At the ML-HSE06 level, Cr on V's site in Al4VO7 [Cmcm] (remark: further charges may be stable) shows a trap level E_t − E_v (0/−) of 3.43 eV.

At the ML-DD-RSH-CAM level, As on Fe's site in Ba3Fe3As5 [R-3c] (remark: further charges may be stable) shows a trap level E_t − E_v (0/−) of 0.95 eV.

According to ML-HSE06, Ni replacing Dy in monoclinic dysprosium(III) iodate [P21/c] (remark: further charges may be stable; 4f levels left out) has a trap level E_t − E_v (0/−) of 0.71 eV.

According to ML-r2SCAN with HSE06 band edges, Al replacing Si in rhombohedral silicon oxide phosphate [R-3] (remark: further charges may be stable) has a trap level E_t − E_v (0/−) of 1.73 eV.